Estimated by a model fitted to DFT

crystal; method; remark; work of separation W_sep [J m⁻²]
tetragonal V3B2(100)/face-centered cubic Pt(111) junction; ML-estimated r2SCAN+rVV10; -; 5.65
hexagonal LaGa2(0001)/A-Nd2O3(0001) junction; ML-estimated r2SCAN+rVV10; this method failed a lab check: work of separation; 1.18
cubic GaP(111)B/4H-CdBr2(0001) [4H polytype] junction; ML-estimated r2SCAN+rVV10; -; 0.23
Pd(111) in contact with Ta-ended TaN(10−12) (tungsten carbide structure); ML-estimated r2SCAN+rVV10; this method has passed no lab check, and failed one on pairs that react; 4.86